Estimates for ideal, clean interfaces

cubic LaSb(100) on top of rhombohedral Ni3S2(10-11) by estimated r²SCAN+rVV10 -> ideal work of separation (W_sep) 1.2 J/m2
R-3m AgInO2(01-12) on P63mc GaN(10-10) by estimated r²SCAN+rVV10 -> ideal work of separation (W_sep) 1.39 J/m2
hexagonal Co(0001) on top of tetragonal Sr4P2O(101) by estimated r²SCAN+rVV10 (remark: this method failed a lab check: work of separation) -> ideal work of separation (W_sep) 1.71 J/m2
Im-3m Fe(111) on Cmcm YGe3(001) by estimated r²SCAN+rVV10 -> ideal work of separation (W_sep) 3.6 J/m2
Pm-3m TiRe(110) on Fm-3m CaS(100) by estimated r²SCAN+rVV10 (remark: this method failed a lab check: work of separation) -> ideal work of separation (W_sep) 1.43 J/m2
cubic Rb2S(111) on top of cubic RuGe(110) by estimated r²SCAN+rVV10 -> ideal work of separation (W_sep) 0.59 J/m2
hexagonal LaZn5(10-10) on top of hexagonal ZnO(11-20) by estimated r²SCAN+rVV10 (remark: this method failed a lab check: work of separation) -> ideal work of separation (W_sep) 1.94 J/m2
MoN(0001) (δ-MoN type) with a Mo(110) overlayer by estimated r²SCAN+rVV10 (remark: this method has passed no lab check, and failed one on pairs that react) -> separation work 4.9 J/m2